## a-Nb0.8Ti0.2O2.06N0.23/InSb interface
ML-r2SCAN with hybrid band edges results
remark: a learned potential made the glass; this method failed a lab check
conduction band offset (barrier for electrons): 1.59 eV

## a-Mg0.8Al0.2O1.1/4H-SiC interface
ML-r2SCAN with hybrid band edges results
remark: a learned potential made the glass; this method failed a lab check
conduction band offset (barrier for electrons): 0.13 eV

## a-Si0.8P0.2O2.1/Ge interface
ML-r2SCAN with hybrid band edges results
remark: a learned potential made the glass; this method failed a lab check
conduction band offset (barrier for electrons): 4.39 eV

## a-TaO1.82N0.45/Ga2AsP interface
ML-r2SCAN with hybrid band edges results
remark: a learned potential made the glass; this method failed a lab check
conduction band offset (barrier for electrons): 0.43 eV

## a-ZnO/SiGe3 interface
ML-r2SCAN with hybrid band edges results
remark: a learned potential made the glass; this method failed a lab check
conduction band offset (barrier for electrons): -0.31 eV

## a-Hf0.9Zr0.1O2/MoSe2 monolayer interface
ML-r2SCAN with hybrid band edges results
remark: a learned potential made the glass; this method failed a lab check
conduction band offset (barrier for electrons): 1.85 eV

## a-Mg0.6La0.4O1.54Ge0.17/WS2 monolayer interface
ML-r2SCAN with hybrid band edges results
remark: a learned potential made the glass; this method failed a lab check
conduction band offset (barrier for electrons): 2.94 eV

## a-Ba2Sc2O5/InGaAs2 interface
ML-r2SCAN with hybrid band edges results
remark: a learned potential made the glass; this method failed a lab check
conduction band offset (barrier for electrons): 2.45 eV

## a-Si0.6Sr0.4O1.6/WSe2 monolayer interface
ML-r2SCAN with hybrid band edges results
remark: a learned potential made the glass; this method failed a lab check
conduction band offset (barrier for electrons): 2.51 eV

## amorphous Ta0.7Be0.3O2.05 on Ge
ML-r2SCAN with hybrid band edges results
remark: a learned potential made the glass; this method failed a lab check
conduction band offset (barrier for electrons): 1.84 eV

## a-SiO1.22N0.52/WSe2 monolayer interface
ML-r2SCAN with hybrid band edges results
remark: a learned potential made the glass; this method failed a lab check
conduction band offset (barrier for electrons): 1.93 eV

## a-Hf0.7Ta0.3O1.31N0.56/InP interface
ML-r2SCAN with hybrid band edges results
remark: a learned potential made the glass; this method failed a lab check
conduction band offset (barrier for electrons): 1.64 eV

## a-Er0.7Si0.3O1.65/Ge7Sn interface
ML-r2SCAN with hybrid band edges results
remark: a learned potential made the glass; this method failed a lab check; 4f levels left out
conduction band offset (barrier for electrons): 3.52 eV

## a-ZrO1.22N0.52/4H-SiC interface
ML-r2SCAN with hybrid band edges results
remark: a learned potential made the glass; this method failed a lab check
conduction band offset (barrier for electrons): -0.37 eV

## a-Si0.7Zn0.3O1.7/MoS2 monolayer interface
ML-r2SCAN with hybrid band edges results
remark: a learned potential made the glass; this method failed a lab check
conduction band offset (barrier for electrons): 2.10 eV

## a-B0.7Si0.3O1.65/InGaAs2 interface
ML-r2SCAN with hybrid band edges results
remark: a learned potential made the glass; this method failed a lab check
conduction band offset (barrier for electrons): 5.04 eV

## a-Ga0.8Tb0.2O1.5/Ge7Sn interface
ML-r2SCAN with hybrid band edges results
remark: a learned potential made the glass; this method failed a lab check; 4f levels left out
conduction band offset (barrier for electrons): 1.27 eV

## a-Eu2O3/In2AsP interface
ML-r2SCAN with hybrid band edges results
remark: a learned potential made the glass; this method failed a lab check
conduction band offset (barrier for electrons): 2.54 eV

## amorphous Si0.6B0.4O1.8 on GaN
ML-r2SCAN with hybrid band edges results
remark: a learned potential made the glass; this method failed a lab check
conduction band offset (barrier for electrons): 4.38 eV

## a-Al0.7Si0.3O1.65/WSe2 monolayer interface
ML-r2SCAN with hybrid band edges results
remark: a learned potential made the glass; this method failed a lab check
conduction band offset (barrier for electrons): 1.50 eV

## amorphous Si0.9Zn0.1O1.9 on monolayer WS2
ML-r2SCAN with hybrid band edges results
remark: a learned potential made the glass; this method failed a lab check
conduction band offset (barrier for electrons): 2.29 eV

## a-BeCaO2/4H-SiC interface
ML-r2SCAN with hybrid band edges results
remark: a learned potential made the glass; this method failed a lab check
conduction band offset (barrier for electrons): 0.44 eV

## a-Sc0.9Tm0.1O1.5/GaN interface
ML-r2SCAN with hybrid band edges results
remark: a learned potential made the glass; this method failed a lab check; 4f levels left out
conduction band offset (barrier for electrons): 1.66 eV

## a-Ga0.9Si0.1O1.13N0.28/GaN interface
ML-r2SCAN with hybrid band edges results
remark: a learned potential made the glass; this method failed a lab check
conduction band offset (barrier for electrons): 0.51 eV

## amorphous Er0.6Si0.4O1.7 on monolayer MoTe2
ML-r2SCAN with hybrid band edges results
remark: a learned potential made the glass; this method failed a lab check; 4f levels left out
conduction band offset (barrier for electrons): 2.41 eV

## a-Ta2O5/InGaAs2 interface
ML-r2SCAN with hybrid band edges results
remark: a learned potential made the glass; this method failed a lab check
conduction band offset (barrier for electrons): 2.01 eV

## a-CaZrO3/WSe2 monolayer interface
ML-r2SCAN with hybrid band edges results
remark: a learned potential made the glass; this method failed a lab check
conduction band offset (barrier for electrons): 2.53 eV

## amorphous La0.8Zr0.2O1.37N0.15 on 4H-SiC
ML-r2SCAN with hybrid band edges results
remark: a learned potential made the glass; this method failed a lab check
conduction band offset (barrier for electrons): 0.17 eV

## amorphous Ti0.7Sc0.3O1.85 on GaN
ML-r2SCAN with hybrid band edges results
remark: a learned potential made the glass; this method failed a lab check
conduction band offset (barrier for electrons): 0.81 eV

## amorphous Al0.7Pr0.3O1.5 on 4H-SiC
ML-r2SCAN with hybrid band edges results
remark: a learned potential made the glass; this method failed a lab check; 4f levels left out
conduction band offset (barrier for electrons): 0.90 eV

## a-Be0.8Ta0.2O1.3/GaP interface
ML-r2SCAN with hybrid band edges results
remark: a learned potential made the glass; this method failed a lab check
conduction band offset (barrier for electrons): 1.68 eV

## amorphous Hf0.6Zr0.4O2 on 4H-SiC
ML-r2SCAN with hybrid band edges results
remark: a learned potential made the glass; this method failed a lab check
conduction band offset (barrier for electrons): 0.63 eV